Estimates from a network trained on simulations for real and hypothetical materials:

Calculations on Ba3Sr3Al14Ni2Mo2 (P4/nmm) with ML-r2SCAN yield a plasma frequency of 2.23 eV.